{"compound": "Y2HfTa2Ge4", "space_group": "P4_1, #76", "method": "ML-r2SCAN", "mean linear thermal expansion at 300 K [ppm/K]": 8.4}
{"compound": "Ta5B6", "space_group": "Cmmm", "method": "ML-r2SCAN", "mean linear thermal expansion at 300 K [ppm/K]": 5.1}
{"compound": "Bi3O2S3", "space_group": "Cmm2, #35", "method": "ML-r²SCAN, quasi-harmonic to first order", "mean linear thermal expansion at 300 K by r2SCAN [10⁻⁶/K]": 15.5}
{"compound": "NiGa2In", "space_group": "Fm-3m, #225", "method": "ML-r²SCAN, quasi-harmonic to first order", "mean linear thermal expansion at 300 K by r2SCAN [10⁻⁶/K]": 21.8}
{"compound": "B2Pd2Se", "space_group": "P4/mmm, #123", "method": "ML-r2SCAN", "mean linear thermal expansion at 300 K [ppm/K]": 8.9}
{"compound": "NaMg7TlSeS8", "space_group": "P-1, #2", "method": "ML-r²SCAN+rVV10", "mean linear thermal expansion at 300 K [ppm/K]": 14.0}
{"compound": "GdB12", "space_group": "Fm-3m, #225", "method": "ML-r²SCAN, quasi-harmonic to first order", "mean linear thermal expansion at 300 K by r2SCAN [10⁻⁶/K]": 4.1}
{"compound": "Sr4HfV2O11", "space_group": "Ama2", "method": "ML-r2SCAN", "mean linear thermal expansion at 300 K [ppm/K]": 11.3}
{"compound": "CuGeAsTe", "space_group": "R3m, #160", "method": "ML-r2SCAN", "mean linear thermal expansion at 300 K [ppm/K]": 8.6}
{"compound": "ordered In0.75Ga0.25Pd2", "space_group": "Pnma, #62", "method": "ML-r²SCAN, quasi-harmonic to first order", "mean linear thermal expansion at 300 K by r2SCAN [10⁻⁶/K]": 13.9}
{"compound": "W3Ge", "space_group": "Pm-3m, #221", "method": "ML-r2SCAN", "mean linear thermal expansion at 300 K [ppm/K]": 6.6}
{"compound": "CaSc2O4", "space_group": "Pnma, #62", "method": "ML-r2SCAN", "mean linear thermal expansion at 300 K [ppm/K]": 10.0}
{"compound": "MgAl2SnP4", "space_group": "P-6, #174", "method": "ML-r2SCAN", "mean linear thermal expansion at 300 K [ppm/K]": 4.0}
{"compound": "SrLaGaGe", "space_group": "Amm2, #38", "method": "ML-r²SCAN, quasi-harmonic to first order", "mean linear thermal expansion at 300 K by r2SCAN [10⁻⁶/K]": 13.5}
{"compound": "AgBe4SbO7", "space_group": "P63mc", "method": "ML-r²SCAN, quasi-harmonic to first order", "mean linear thermal expansion at 300 K by r2SCAN [10⁻⁶/K]": 5.6}
{"compound": "ordered Sc0.25Ga0.75N", "space_group": "R-3m, #166", "method": "ML-r2SCAN", "mean linear thermal expansion at 300 K [ppm/K]": 8.1}
{"compound": "Ba2CaRu3", "space_group": "P-1, #2", "method": "ML-r²SCAN, quasi-harmonic to first order", "mean linear thermal expansion at 300 K by r2SCAN [10⁻⁶/K]": 12.3}
{"compound": "TiSn", "space_group": "P-3m1, #164", "method": "ML-r2SCAN", "mean linear thermal expansion at 300 K [ppm/K]": 11.5}
{"compound": "RhAlO3", "space_group": "R-3m, #166", "method": "ML-r²SCAN, quasi-harmonic to first order", "mean linear thermal expansion at 300 K by r2SCAN [10⁻⁶/K]": 4.3}
{"compound": "Sc2YV3", "space_group": "Immm, #71", "method": "ML-r²SCAN, quasi-harmonic to first order", "mean linear thermal expansion at 300 K by r2SCAN [10⁻⁶/K]": 10.3}
{"compound": "TmZr3Ta3N10", "space_group": "P1", "method": "ML-r²SCAN, quasi-harmonic to first order", "mean linear thermal expansion at 300 K by r2SCAN [10⁻⁶/K]": 6.6}
{"compound": "SnH3CPO3", "space_group": "P21/c", "method": "ML-r2SCAN", "mean linear thermal expansion at 300 K [ppm/K]": 20.4}
{"compound": "Pa5V5In12Co18", "space_group": "P2/m, #10", "method": "ML-r²SCAN, quasi-harmonic to first order", "mean linear thermal expansion at 300 K by r2SCAN [10⁻⁶/K]": 11.1}
{"compound": "V2CrNi9", "space_group": "P4/mmm, #123", "method": "ML-r²SCAN, quasi-harmonic to first order", "mean linear thermal expansion at 300 K by r2SCAN [10⁻⁶/K]": 9.9}
{"compound": "CuMgVO4", "space_group": "Cmcm, #63", "method": "ML-r2SCAN", "mean linear thermal expansion at 300 K [ppm/K]": 12.5}
{"compound": "Mg3P2O8", "space_group": "Cmce, #64", "method": "ML-r2SCAN", "mean linear thermal expansion at 300 K [ppm/K]": 8.3}
{"compound": "VW3Se8", "space_group": "P-6m2, #187", "method": "ML-r2SCAN", "mean linear thermal expansion at 300 K [ppm/K]": 8.5}
{"compound": "Ni2SbTe", "space_group": "P-6m2, #187", "method": "ML-r²SCAN, quasi-harmonic to first order", "mean linear thermal expansion at 300 K by r2SCAN [10⁻⁶/K]": 14.3}
{"compound": "CdTe", "space_group": "F-43m, #216", "method": "ML-r2SCAN", "mean linear thermal expansion at 300 K [ppm/K]": 5.0}
{"compound": "ordered AlAs0.25P0.75", "space_group": "P-43m, #215", "method": "ML-r2SCAN", "mean linear thermal expansion at 300 K [ppm/K]": 3.7}
{"compound": "Si3Ag2Pd4", "space_group": "P-3", "method": "ML-r²SCAN, quasi-harmonic to first order", "mean linear thermal expansion at 300 K by r2SCAN [10⁻⁶/K]": 15.5}
{"compound": "Li3Ga(BO3)2", "space_group": "P-1, #2", "method": "ML-r²SCAN, quasi-harmonic to first order", "mean linear thermal expansion at 300 K by r2SCAN [10⁻⁶/K]": 11.7}